# A fitted model's guesses for real and hypothetical materials (not first-principles results)

We ran ML-r2SCAN on the neutral point defect V_Ta in B3TaO7 [R3, No. 146] (Ta-rich chemical potentials) and found that its formation enthalpy is 16.40 eV.